Rough figures, taken from calculations and perturbed at random

approximate HSE06 run on monoclinic HfO2 (P21/c), F on O's site next to Zr on Hf's site finished: neutral binding energy = -0.18 eV